Estimated by a model fitted to DFT

Formula	Space group	System	Method	Remark	Result
2H-WS2	-	(Be_W + Be_i) complex	ML-predicted DFT-HSE06	-	binding energy (positive if they attract) (Fermi level at the valence band's top) 2.05 eV
polar orthorhombic HfO2	Pca2_1, orthorhombic	O vacancy neighboring a vanadium interstitial	ML-estimated DFT-HSE06	shallow levels aren't counted	transition level above valence band (0/-1) 4.75 eV
tetragonal SrTiO3	-	(Re_Sr + Sr_i) complex	surrogate DFT-HSE06	shallow levels aren't counted	transition level above valence band (+5/+4) 1.68 eV
4H-SiC	-	(F_C + C_i) complex	estimated DFT-HSE06	-	binding energy (positive if they attract) (F_C(+1) + C_i(0) → F_C–C_i(+1)) 4.32 eV